Surrogate-model predictions

Task: estimate the estimated HSE06 result for substitutional Ca on the Hf site paired with substitutional Ca on the Hf site at nearest-neighbour distance in monoclinic HfO2.
Answer: complex binding energy with E_F at the host's own trapped hole's level 0.81 eV

Task: estimate the estimated HSE06 result for Be on Zr's site next to W on Zr's site in m-ZrO2.
Answer: binding energy for E_F pinned at mid-gap 1.27 eV